These calculated values have been blurred a little, so none is exact.

Evaluating the hole barrier from the first layer into the second for the interface of Zn₀.₁₂₅Mg₀.₈₇₅Se₀.₅Te₀.₅ with Zn₀.₆₈₇₅Mg₀.₃₁₂₅Te grown on GaSb(001) with approximate HSE06 + SOC gives -0.8 eV.
[approximate r2SCAN] The binding energy (positive if they attract) (Ti_Si(-1) + H_i(-1) → Ti_Si–H_i(-2)) for a complex of a H interstitial and Ti substituting for Si in β-Si₃N₄ is -0.17 eV.
Result for V_Cu-mediated Ge_Cu diffusion in Cu, approximate r2SCAN level, solute-vacancy binding energy (positive if they attract): about 0.3 eV.
The value we adopt for the approximate HSE06 binding energy (positive if they attract) (between neutral defects) of a complex of Cd substituting for Ga and As substituting for N in GaN (remark: As_N–Cd_Ga can rearrange into a lower defect) is 0.6 eV.
